Calculated results with some random noise added

* α-Al2O3, Cl_O-Zn_Al pair: approximate HSE06 energy gain upon Cl_O(+1) + Zn_Al(+1) → Cl_O–Zn_Al(+2) 0.72 eV